Estimates, from a fitted model

For each compound: ML-estimated temperature of fusion [K]; ML-estimated formation enthalpy [eV/atom]
Zn₅Ho: 1200, -0.36
BiLi₃Se₃: 1000, -0.97
Cs3CoO3: 970, -1.47
Ir₃Bi₂SSe: 1300, -0.24
Rh₂Sm₆Si: 1300, -0.63
Pd₃V₂Ge₅: 1200, -0.36
Os₃Sn₇: 1600, -0.06
NaGeNO: 1500, -1.25
Mo₂La₃Cs₉F₃₀: 840, -3.37
Pd₂Sn₂Tb: 1600, -0.83
Gd₂C₃S₉: 900, -0.78
Tb2Gd: 1500, -0.08
GaAs0.31Sb0.69: 1100, -0.27
TeCoSn: 1200, -0.22
BI₅Br₂: 350, -0.18
Mg₂Li: 750, -0.06
Ni7F2: 1500, -0.57
Mn₂Si: 1500, -0.33
CrSm₃S₆: 1800, -1.99
Mg3Be2Tl4I3F11: 900, -2.55
Fe2S3: 1200, -0.54
K2SrHfTe4: 1400, -1.34
Li₇C₇S₃O₁₁: 710, -1.52
Al₂BaSiO₆: 1900, -3.43
BaLa2Al2Si4O15: 1900, -3.49
PtLu: 2400, -1.18
MgGeP2: 1300, -0.41
KAsPbSe4: 730, -0.50
Ba₂Au₃La: 1300, -0.74
rhombohedral CaAs₂Fe₂O₇ [R32]: 1200, -1.88
VBPt: 1900, -0.57
Cd₂Ba: 890, -0.32